Values estimated by a neural network for materials that may not exist (not calculations)

Calculations on the (012) facet of Pd2K6Se [#71] with ML-r²SCAN+rVV10 yield a surface energy of 0.26 J/m².
Calculations on W4Ru2Ga15Mg3 [#166] with ML-DFT (r2SCAN) yield a bulk modulus of 134 GPa.